A fitted model's guesses for real and hypothetical materials (not simulated directly)

Q: What does ML-r2SCAN+rVV10 with HSE06 band edges give for a substitutional N impurity at the S site (N_S) in Be1 Mg12 S13 (R3, rhombohedral) (in the growth that favours it most) (remark: further charges may be stable)?
A: The formation energy (EF = Eg/2) is 1.80 eV.

Q: What does ML-r2SCAN with HSE06 band edges give for Li on Sb's site in LiSbS2 (C2/c) (in the growth that favours it most) (remark: further charges may be stable)?
A: The formation energy (EF = Eg/2) is -0.22 eV.

Q: What does ML-r2SCAN with HSE06 band edges give for Zr on Ba's site in BaZrO3 (I4/mcm) (in the growth that favours it most) (remark: further charges may be stable)?
A: The formation energy (EF = Eg/2) is -0.96 eV.

Task: estimate the ML-r2SCAN with HSE06 band edges result for a substitutional Pt impurity at the Sb site (Pt_Sb) in Ag1 Ca1 Sb1 (Pnma, orthorhombic) (in the growth that favours it most) (remark: further charges may be stable).
Answer: formation energy (EF = Eg/2) 1.72 eV

Task: estimate the ML-r2SCAN with HSE06 band edges result for interstitial Ba in BaTlF5 (C2/c) (in the growth that favours it most) (remark: further charges may be stable).
Answer: formation energy (EF = Eg/2) 1.73 eV

Q: What does ML-r2SCAN+rVV10 with HSE06 band edges give for Rb on the Na site (Rb_Na) in Na1 Rb2 Sb1 Se4 (I-42m, tetragonal) (in the growth that favours it most) (remark: further charges may be stable)?
A: The formation energy (EF = Eg/2) is 0.56 eV.

Q: What does ML-r2SCAN with HSE06 band edges give for interstitial Si in CaSi2O5 (Pbam) (in the growth that favours it most) (remark: further charges may be stable)?
A: The formation energy (EF = Eg/2) is 5.60 eV.

Q: What does an ML model of the study of a defect (r2SCAN+rVV10, against HSE06's band edges) give for the H interstitial (H_i) in ordered Mg0.5Zn0.5Te (I-42d, tetragonal) (remark: further charges may be stable)?
A: The E_f(defect) at EF = (EV + EC)/2 for the most favorable chemical potentials is 1.87 eV.

Task: estimate the ML-r2SCAN with HSE06 band edges result for Ag vacancy in AgIn2PS2 (I-4m2) (in the growth that favours it most) (remark: further charges may be stable).
Answer: formation energy (EF = Eg/2) 0.83 eV

Q: What does ML-r2SCAN with HSE06 band edges give for a Be vacancy defect (Vac_Be) in Be1 Mg1 Se2 (I-42d, tetragonal) (in the growth that favours it most) (remark: further charges may be stable)?
A: The formation energy (EF = Eg/2) is 1.02 eV.

Q: What does an ML model of the study of a defect (r2SCAN, against HSE06's band edges) give for interstitial H in CaWO4 (I41/a) (remark: further charges may be stable)?
A: The E_f(defect) at EF = (EV + EC)/2 for the most favorable chemical potentials is 1.03 eV.

Q: What does ML-r2SCAN+rVV10 with HSE06 band edges give for a substitutional Cu impurity at the Zn site (Cu_Zn) in Bi1 Fe11 O19 Zn1 (P6_3mc, hexagonal) (in the growth that favours it most) (remark: further charges may be stable)?
A: The formation energy (EF = Eg/2) is 0.37 eV.

Task: estimate the ML-r2SCAN+rVV10 with HSE06 band edges result for a substitutional Ge impurity at the As site (Ge_As) in As2Se3 (diarsenic triselenide) (C2/m, monoclinic) (in the growth that favours it most) (remark: further charges may be stable).
Answer: formation energy (EF = Eg/2) 0.45 eV

Q: What does ML-r2SCAN with HSE06 band edges give for Al on Ti's site in SrTiN2 (P2) (in the growth that favours it most) (remark: further charges may be stable)?
A: The formation energy (EF = Eg/2) is 0.66 eV.

Task: estimate the ML-r2SCAN with HSE06 band edges result for a substitutional La impurity at the Ba site (La_Ba) in Ba2SnO4 (dibarium stannate) (I4/mmm, tetragonal) (in the growth that favours it most) (remark: further charges may be stable).
Answer: formation energy (EF = Eg/2) -0.60 eV

Task: estimate the ML-r2SCAN with HSE06 band edges result for a substitutional Ba impurity at the Hg site (Ba_Hg) in ordered Mg0.75Hg0.25Se (I-42m, tetragonal) (in the growth that favours it most) (remark: further charges may be stable).
Answer: formation energy (EF = Eg/2) 1.61 eV